crystal & space group & system & method & remark & result \\
\hline
Ta$_2$Ni$_3$S$_8$ & No. 55 & scandium incorporated on the tantalum sublattice (Sc$_\text{Ta}$) & ML-hybrid DFT (HSE06) & further charges may be stable & transition level above valence band (+1/0) 0.21 eV \\
I4/mmm In(110) on P-42m AgIn5Se8(001) & - & - & ML-r2SCAN+rVV10 with HSE06 band edges & this method failed a lab check & electron barrier -0.22 eV \\
amorphous indium gallium zirconium oxide (In$_{0.52}$Ga$_{0.27}$Zr$_{0.21}$O$_{1.605}$) & - & - & ML-r2SCAN with HSE06's shift & a learned potential made the glass; this method failed a lab check & predicted Tauc gap 3.07 eV \\
trigonal Te(10-10) with a face-centered cubic Pt(100) overlayer & - & - & ML-r2SCAN+rVV10 with HSE06 band edges & this method failed a lab check & electron barrier 0.31 eV \\
amorphous SiO$_2$/HfO$_2$ stack with an oxide layer whose cations are 75% thallium and 25% molybdenum & - & - & ML-DFT (r2SCAN) & a learned potential made the glass; this method failed a lab check; the HfO2 is largely crystalline & threshold shift -1.003 V \\
Hf3Ag5 & P4/mmm & - & ML-DFT-PBEsol & - & shear modulus 44.0 GPa \\
monolayer GaTe on 1T-TaSe2 & - & - & ML-r2SCAN+rVV10 with HSE06 band edges & this method failed a lab check & electron barrier 1.27 eV \\
amorphous boron zinc oxide (B$_{0.75}$Zn$_{0.25}$O$_{1.375}$) & - & - & ML-DFT (r2SCAN) & a learned potential made the glass & static dielectric constant 5.75 \\
amorphous aluminum yttrium silicon oxide (Al$_{0.49}$Y$_{0.4}$Si$_{0.11}$O$_{1.555}$) & - & - & ML-hybrid DFT (HSE06) & a learned potential made the glass & predicted gap with tail states 5.34 eV \\
Rb2Zn3O4 & Pnma & - & ML-DFT (r2SCAN) & - & bulk modulus 74 GPa \\
Li2Mg2Cu & R-3m & (01-18) surface & ML-DFT (LDA) & - & work function 3.57 eV \\
rhombohedral Sb$_2$Te$_2$Se(0001)/trigonal SnSe$_2$(0001) & - & - & ML-r2SCAN+rVV10 & this method failed a lab check & work of separation 0.30 J/m² \\
Ti$_4$Bi$_2$Te$_7$ & No. 74 & - & ML-r2SCAN+rVV10 & - & formation energy -0.62 eV/atom \\
In$_3$B$_{30}$H$_{22}$N$_3$O$_{12}$ & No. 2 & - & ML-hybrid DFT (HSE06) & - & predicted band gap 3.60 eV \\
(001) Na$_2$Zn$_3$ThTe$_2$O$_{12}$ surface & No. 142 & - & ML-DFT (r2SCAN) & - & surface energy 1.18 J/m2 \\
Fr$_2$Zn$_2$TeO$_2$ & No. 1 & - & ML-hybrid DFT (HSE06) & - & electronic permittivity 4.09 \\
ZnAl$_2$SnO$_6$ & No. 146 & - & ML-DFT (r2SCAN) & - & bulk modulus 212 GPa \\
amorphous Al60Si29Sc11 oxynitride with 6% N & - & - & ML-DFT (r2SCAN) & a learned potential made the glass & formation energy -2.99 eV/atom \\
NaZrVTe$_4$ & No. 187 & - & ML-hybrid DFT (HSE06) & - & predicted band gap 0.00 eV \\
NiIr$_2$Zn$_8$ & No. 71 & - & ML-DFT (r2SCAN) & - & phonon-limited resistivity at 300 K 18.8 μΩ cm \\
PrY3O6 & C2 & - & ML-DFT (r2SCAN) & without LO-TO splitting & highest zone-center phonon frequency 575 cm-1 \\
C3H11IN2 & P21/c & - & ML-r2SCAN+rVV10 & - & mean electron effective mass 1.22 m_e \\
Sr$_2$La$_2$Al$_4$Zn$_2$O$_{13}$ & No. 2 & - & ML-DFT (r2SCAN) & - & hole mass 5.7 m_e \\
a-Ge-Se-Ga (41 at.% Se and 8 at.% Ga, balance Ge) & - & - & ML-r2SCAN+D3 & a learned potential made the glass & predicted gap without tail states 1.37 eV \\